1. Ta<sub>3</sub>Ge (Pm-3n): ML-DFT (r2SCAN) first-moment Debye temperature 246 K
2. Pd<sub>5</sub>Ni (Cmmm): ML-DFT (r2SCAN) imaginary part of the interband dielectric function at 3 eV 9.7